Machine-learning estimates, not calculations

surrogate HSE06 gives the +1 state of the interstitial Ti atom in Si2N2O (orthorhombic) a migration barrier of 0.77 eV.

ML-estimated HSE06 predicts that the interstitial Hf atom [0] in Si3N4 (β-phase) has a migration energy of 0.65 eV.

estimated r2SCAN gives the 0 state of Ge in interstitial configuration in bulk 2H-WS2 a migration enthalpy of 0.98 eV.

ML-HSE06 predicts that the +5 state of interstitially diffusing P in SiC (3C) has a rate-limiting migration barrier of 3.94 eV.

estimated r2SCAN gives migration of interstitial Fe in MgO [Fm-3m] (rock-salt, charge +3) a diffusion barrier of 0.94 eV.

ML-predicted HSE06 gives W_Be + V_Be complex, q = 0 in BeO [P63mc] (wurtzite) a migration barrier of 2.66 eV.

surrogate r2SCAN predicts that B substituting Ti and migrating via a Ti vacancy in TiSi2 (C54) has a migration energy of 3.19 eV.

ML-estimated HSE06 gives diffusion of interstitial vanadium in cubic ZnTe [F-43m] (zinc-blende, q=+3) a migration barrier of 1.28 eV.

ML-r2SCAN gives vacancy-mediated C_As (V_As partner) [0] in AlAs (zinc-blende) a rate-limiting migration barrier of 2.6 eV.

surrogate r2SCAN predicts that Al migration by the vacancy mechanism in TaC [Fm-3m] (rock-salt, on C's site, paired with a vacancy of C) has a kinetic barrier to long-range diffusion of 4.28 eV.

ML-predicted r2SCAN gives the Mg_Au-V_Au pair in Au (fcc) a rate-limiting migration barrier of 0.77 eV.

ML-HSE06 gives Mn in interstitial configuration in charge state +2 in rhombohedral YOF a migration enthalpy of 2.03 eV.

ML-estimated r2SCAN predicts that mobile interstitial N in charge state +3 in ZnO (wurtzite) has a kinetic barrier to long-range diffusion of 1.46 eV.

ML-estimated r2SCAN gives Ru(i)(0) in rhombohedral LiTaO3 an energy barrier for diffusion (excluding formation) of 1.39 eV.

ML-predicted r2SCAN predicts that interstitially diffusing As with charge +1 in Sc2O3 [Ia-3] (bixbyite) has a migration energy of 1.26 eV.

estimated r2SCAN gives interstitially diffusing As carrying total charge +5 in InGaZnO4 (ordered crystalline) a migration barrier of 1.96 eV.

ML-r2SCAN predicts that interstitial Sb atoms, q = +1 in zircon, ZrSiO4 has a diffusion barrier of 0.42 eV.

ML-predicted HSE06 predicts that interstitial O diffusion in GaAs [F-43m] (zinc-blende, charge -2) has a hopping barrier for long-range diffusion of 1.82 eV.

ML-HSE06 predicts that the +1 state of Mo on interstitial sites in bulk 2H-WSe2 has a long-range migration barrier of 1.48 eV.

estimated r2SCAN gives interstitial Ar with charge +2 in Ga2O3 (β-phase) a migration barrier of 0.85 eV.

ML-estimated r2SCAN gives the interstitial Ti atom, q = +1 in CdTe (zinc-blende) a hopping barrier for long-range diffusion of 0.76 eV.

surrogate r2SCAN predicts that N-site Zn with an adjacent N vacancy in TiN (rock-salt) has an activation energy for migration of 3.37 eV.

ML-predicted r2SCAN predicts that Ni-site P with an adjacent Ni vacancy in NiSi2 (fluorite-type) has a hopping barrier for long-range diffusion of 2.78 eV.

surrogate r2SCAN gives Ag atom at an interstitial site in charge state +2 in zinc-blende ZnS an activation energy for migration of 0.41 eV.